formula & symmetry & theory & spectral reflectance R(λ) at 650 nm [%] \\
\hline
Al$_2$Hf$_6$Pd & P-62m, hexagonal & ML-DFT-r2SCAN & 52 \\
Sc15Zn & P-6m2 & ML-DFT-r2SCAN & 53 \\
Ga$_4$LaPd$_2$Ru & R-3m, rhombohedral & ML-DFT-r2SCAN & 51 \\
Bi$_3$Rh$_9$Si$_2$Y$_3$ & P-62m, hexagonal & ML-DFT-r2SCAN & 54 \\
Ga$_3$Y$_2$ & Pma2, orthorhombic & ML-DFT-r2SCAN & 52 \\
Ba2Ag15In2 & R-3m & ML-DFT-r2SCAN & 81 \\
CoGa$_3$Hf$_4$ & Pmm2, orthorhombic & ML-DFT-r2SCAN & 52 \\
AgCu$_3$Pd$_{14}$Y$_9$Zn$_6$ & Cm, monoclinic & ML-DFT-r2SCAN & 58 \\
FeMg3Al4 & P3 & ML-DFT-r2SCAN & 66 \\
Ca2Al & Pnma & ML-DFT-r2SCAN & 60 \\
Y3Au9Sn2Sb3 & P-62m & ML-DFT-r2SCAN & 58 \\
InN$_2$PTa$_4$ & P-4m2, tetragonal & ML-DFT-r2SCAN & 55 \\
ScTiPd4Al2 & P4/mmm & ML-DFT-r2SCAN & 49 \\
SbMoPtSn & F-43m & ML-DFT-r2SCAN & 48 \\
Ti5Pt3O & P63/mcm & ML-DFT-r2SCAN & 54 \\
Ba16Sr9Ca3Ni2 & R-3 & ML-DFT-r2SCAN & 63 \\
GeIr$_4$ & I4/m, tetragonal & ML-DFT-r2SCAN & 66 \\
AlCr$_3$NiPd$_8$ & P6/mmm, hexagonal & ML-DFT-r2SCAN & 61 \\
Bi$_{10}$Cd$_2$La$_3$S$_3$ & C2, monoclinic & ML-r2SCAN+rVV10 & 55 \\
PdS$_3$YYb & Cmcm, orthorhombic & ML-DFT-r2SCAN & 23 \\
Ni5Zn4Si & P4/mmm & ML-DFT-r2SCAN & 60 \\
Zn2In6Cu5Ni25Pd3 & P-3m1 & ML-DFT-r2SCAN & 65 \\
PdPt$_2$Sc$_4$Zn & R-3m, rhombohedral & ML-DFT-r2SCAN & 57 \\
Cu$_5$Ir$_2$Mg$_3$Zn$_7$ & I4/mmm, tetragonal & ML-DFT-r2SCAN & 70 \\